## WMoC (No. 157)
ML-r²SCAN results
volume scaling exponent of the magnetic moment: 5.70

## AgCu2PbF8 (No. 2)
ML-r²SCAN results
volume scaling exponent of the magnetic moment: 0.05

## KMn(SeN)3 (No. 115)
ML-r²SCAN results
volume scaling exponent of the magnetic moment: 0.27

## CsMnF5 (No. 15)
ML-r2SCAN+U results
volume scaling exponent of the magnetic moment: 0.04

## Ti6MnGe (No. 12)
ML-r²SCAN results
volume scaling exponent of the magnetic moment: 4.68

## Eu2Tl6Fe3Ni9 (No. 47)
ML-r²SCAN results
volume scaling exponent of the magnetic moment: 0.25

## MnMo2O8(O2) (No. 2)
ML-r2SCAN+rVV10 results
volume scaling exponent of the magnetic moment: 0.10

## MnNi4Cu (No. 12)
ML-r²SCAN results
volume scaling exponent of the magnetic moment: 0.70

## Nb2Mo2C3 (C2/m)
ML-r²SCAN results
volume scaling exponent of the magnetic moment: 5.17

## Au2NbCrS4 (No. 187)
ML-r²SCAN results
volume scaling exponent of the magnetic moment: 0.72

## Ba2La2Mn7Zn2S11O8 (Cmmm)
ML-r2SCAN+U results
volume scaling exponent of the magnetic moment: 0.23

## Si2RuIr (P4/mmm)
ML-r²SCAN results
volume scaling exponent of the magnetic moment: 2.34

## PrPbCuS3 (No. 62)
ML-r²SCAN results
remark: 4f moments left out
volume scaling exponent of the magnetic moment: 0.21

## Ni7SnO16 (P-3m1)
ML-r2SCAN+U results
volume scaling exponent of the magnetic moment: 0.26

## LiCr(SeO3)2 (P3)
ML-r2SCAN+U results
volume scaling exponent of the magnetic moment: 0.06

## ZnMn3O7 (No. 148)
ML-r2SCAN+U results
volume scaling exponent of the magnetic moment: 0.25

## Cr2Pd6Cu (No. 107)
ML-r²SCAN results
volume scaling exponent of the magnetic moment: 0.65

## CoPt6Cu (Fm-3m)
ML-r²SCAN results
volume scaling exponent of the magnetic moment: 0.55

## Ta7V7Ni9MoO48 (No. 35)
ML-r2SCAN+U results
volume scaling exponent of the magnetic moment: 0.15

## DyCoSb2 (P4/nmm)
ML-r²SCAN results
remark: 4f moments left out
volume scaling exponent of the magnetic moment: 1.29

## Mg3Hf2Ni2 (No. 81)
ML-r²SCAN results
volume scaling exponent of the magnetic moment: 2.05

## Ti5VGa2 (No. 115)
ML-r²SCAN results
volume scaling exponent of the magnetic moment: 2.21

## TiNiIrPt (No. 47)
ML-r²SCAN results
volume scaling exponent of the magnetic moment: 2.06

## GdTi11O20 (No. 2)
ML-r2SCAN+U results
volume scaling exponent of the magnetic moment: 0.15